README: all listed values are machine-learned estimates of what the stated method would give and should not be cited as calculations or measurements. Some random noise has been added.

In this work, the pair binding energy for neutral defects (positive if bound) for the zinc-boron pair (Zn<sub>Ge</sub>–B<sub>Ge</sub>) in diamond-cubic Ge (Fd-3m) at the ML-estimated DFT-HSE06 level is 0.44 eV.
Property: interfacial work of separation (both surfaces relaxed, impurity retained by the one that binds it more strongly); system: the Ni(001)-on-TiO2-terminated cubic perovskite-structured SrTiO3(001) interface carrying 7.9 atoms of carbon per square nanometre (remark: this method failed a lab check: a work of adhesion's change between two substrates); ML-estimated r2SCAN+rVV10 value: 1.75 J/m².
Entry for a vanadium atom occupying a tungsten lattice site paired with nickel at an interstitial site in tungstenite (S2W) (No. 194): ML-estimated DFT-HSE06 E_b for neutral pair from neutral constituents (energy cost of separating the pair) = 1.6 eV.
Property: binding energy (isolated defects minus complex) for neutral defects; system: the Al–N complex (Al_C–N_i) in cubic diamond (C); ML-estimated DFT-HSE06 value: 2.7 eV.
Checked the ML-estimated DFT-r2SCAN bulk-to-interface segregation energy for a single nitrogen atom replacing Si in the interfacial region of ScSn2/Si(110) (remark: an idealized interface) and got -2.5 eV.
The entry for Al on Ga's site next to interstitial Pd in zinc-blende GaSb (F-43m) records the ML-estimated DFT-HSE06 binding energy (positive if they attract) (between neutral defects) as 0.8 eV.
Q: What is the ML-estimated DFT-HSE06 association energy (energy released on pairing) for neutral pair from neutral constituents for interstitial O next to interstitial S in diamond-cubic Ge (Fd-3m)? A: about 0.6 eV.
Density functional theory with ML-estimated r2SCAN+rVV10 puts the impurity-modified work of separation for Bi(0001) bonded to Mo-terminated cubic perovskite-structured SrMoO3(001) with 1.33 ML of carbon in between (remark: this method has passed no lab check, and failed one on pairs that react) at about 0.9 J/m².
In the case of the TiN(001)/MnP-structured NiGe(210) junction incorporating 6.0 atoms/nm² of chromium (remark: not checked against measurements), the relaxed separation work (lower of the values for leaving the impurity on the film or on the substrate) from ML-estimated DFT-r2SCAN is 1.87 J/m².
Applied to a single phosphorus atom replacing Si placed at the YGe (CrB type)-on-Si(110) interface (remark: an idealized interface), ML-estimated DFT-r2SCAN gives the dopant segregation energy as -1.2 eV.
Checked the ML-estimated DFT-r2SCAN interfacial segregation energy for Mo on SiGe(110) with the tin-on-Si substitution at the interface (remark: an idealized interface) and got -0.2 eV.
We consider the Rh(001)/ZrO2(100) (polar orthorhombic hafnia type) interface after the addition of 1.00 ML of oxygen (remark: this method failed a lab check: a work of adhesion's change between two substrates), for which the ML-estimated r2SCAN+rVV10 interfacial work of separation is 0.81 J/m².
For the Al_Si substitutional defect at the interface between CoSi2 and Si(110) (remark: an idealized interface), the ML-estimated DFT-r2SCAN interfacial dopant segregation energy is -1.47 eV.
Density functional theory with ML-estimated DFT-HSE06 puts the trap binding energy (last interstitial only, all species neutral, positive if trapped) for diamond-cubic Ge containing copper at an interstitial site attached to a vacancy decorated with four Mg on adjacent substitutional sites at 1.83 eV.
ML-estimated DFT-r2SCAN puts the segregation energy (dopant energy at the best interface site minus that inside the semiconductor) for an interstitial boron atom at the interface between Er5Si3 and Si(111) (remark: an idealized interface) at -4.1 eV.
For a substitutional tin impurity at the tungsten site neighboring an interstitial gold atom in 2H-tungsten(IV) selenide, we find the ML-estimated DFT-HSE06 pair binding energy for neutral pair from neutral constituents (positive = bound) to be 0.7 eV.
Property: segregation energy (energy change on moving the dopant from inside the semiconductor to its most stable interface site); system: an extra zirconium atom between lattice sites located at the Si(111)/Ga boundary (remark: an idealized interface); ML-estimated DFT-r2SCAN value: -2.8 eV.
With the ML-estimated r2SCAN+rVV10 functional, the relaxed interfacial work of separation for the W(110)/SiO2(0001) (quartz type) interface with chromium at a dose of 3.6e14 cm^-2 (remark: this method failed a lab check: a work of adhesion's change between two substrates) works out to 0.7 J/m².
